However they are worded, all statements below give machine-learned estimates of the named method's results, not calculations or measurements. Some random noise has been added.

Question: For an interface holding 9.6 atoms/nm² of Cl between CuZn(110) and Mg-ended KMgF3(001) (cubic perovskite structure) (remark: not checked against measurements), what is the work of separation after relaxation in surrogate r2SCAN? Answer: 0.1 J/m².
The short answer is that the surrogate HSE06 defect-pair binding energy (all species neutral, positive for attraction) for interstitial Cu immediately neighbouring substitutional Br on the Si site in SiGe is 1.61 eV.
If surrogate HSE06 is used for the 1NN complex of As on the Cd sublattice with a vacant Te site in CdTe, the resulting neutral-pair binding energy is 1.8 eV.
In this work, the relaxed separation energy per unit area for an interface holding a sheet density of 7.5e14 F atoms per cm² between Na(110) and TaN-ended ε-TaN-type TaN(0001) (remark: not checked against measurements) at the surrogate r2SCAN level is 1.2 J/m2.
The surrogate r2SCAN functional places the segregation energy (negative when the best interface site is more stable than a site inside the semiconductor) for the Gd (hcp)/SiGe(110) heterointerface hosting one C atom in an interstitial position (remark: an idealized interface) at -4.4 eV.
When Ta at an interstitial site at the junction of Pd and SiGe(110) (remark: an idealized interface) is treated with surrogate r2SCAN, the interface segregation energy is -3.37 eV.
The surrogate HSE06 data give the pair binding energy (energy of the isolated neutral defects minus that of the neutral pair) for Pd occupying one Si site paired with substitutional Na at nearest-neighbour distance in Si (Fd-3m) as 2.26 eV.
Modelling the nearest-neighbour pair of a single Nb atom replacing Ge and Li substituting for Ge in germanium with surrogate HSE06, one finds that the pairing energy (isolated neutral defects minus neutral pair, positive if bound) is about 2.6 eV.
The entry for the Sb(0001)/B-ended aluminium diboride-type ZrB2(0001) junction incorporating an amount of N equivalent to 0.57 ML (remark: not checked against measurements) records the surrogate r2SCAN work of separation (relaxed separated slabs minus the joined interface, per unit area, with the impurity on its preferred side) as 0.3 J/m².
The surrogate r2SCAN+rVV10 functional places the interfacial work of separation for the Ru(0001)-on-corundum-type In2O3(0001) interface carrying 12.7 atoms/nm² of Cl (remark: this method failed a lab check: a work of adhesion's change between two substrates) at 0.4 J/m2.
The short answer is that the surrogate HSE06 pair stabilization energy (energy saved by combining two neutral defects into a neutral complex) for Ag at a site normally held by Ge adjacent to a single As atom replacing Ge in GeO2 (P3121) is about 4.0 eV.
Within the surrogate r2SCAN approximation, the minimum segregation energy (interface minus semiconductor interior, at the most favourable site) for one B atom in an interstitial position at the boundary between Si(111) and a film of Mo3Si (remark: an idealized interface) takes the value -3.1 eV.
For the 1NN complex of Ru on the Ce sublattice with Fe at an interstitial site in fluorite CeO2, we find the surrogate HSE06 neutral binding energy (referenced to the two isolated neutral defects, positive if pairing is favoured) to be 3.5 eV.
The pairwise binding energy obtained with surrogate HSE06 for substitutional Ba on the Ge site adjacent to Sn at a site normally held by Ge in Ge (remark: all defects neutral) is -0.16 eV.
The table lists the surrogate HSE06 neutral binding energy (referenced to the two isolated neutral defects, positive if pairing is favoured) for Re substituting for Ge next to one W atom in place of a host Ge atom in Ge as about 1.7 eV.
The association energy (energy released on pairing, with all species neutral) obtained with surrogate HSE06 for zinc-blende GaSb containing the Cu-on-Ga substitution and interstitial vanadium as nearest neighbours is 1.4 eV.
Surrogate r2SCAN+rVV10 impurity-modified work of separation for the interface between Cu(111) and Sc-ended ScB2(0001) (aluminium diboride structure) containing 1.0e15 N atoms per square centimetre (remark: this method has passed no lab check, and failed one on pairs that react): about 3.0 J/m2.
